The following values are all machine-learning estimates of the named functional's results, rather than calculations or measurements. Some random noise has been added.

Applied to the Fe_i defect at the Ge(111) face beneath a layer of NiGe (MnP type) (remark: an idealized interface), estimated r2SCAN gives the interfacial segregation energy as about -2.54 eV.
Estimated best-site segregation energy for interstitial W at the Mo3Ge/Si(110) interface (remark: an idealized interface) (estimated r2SCAN): -3.0 eV.
Entry for In on the Ge sublattice at the interface of Pd2Si on Ge(111) (remark: an idealized interface): estimated r2SCAN interfacial dopant segregation energy = -1.2 eV.
The dopant segregation energy (best interface site relative to the semiconductor interior, negative if the interface is preferred) for an interface between TaMoN and Si(001) containing the Te_Si substitutional defect (remark: an idealized interface), according to estimated r2SCAN, is -2.1 eV.
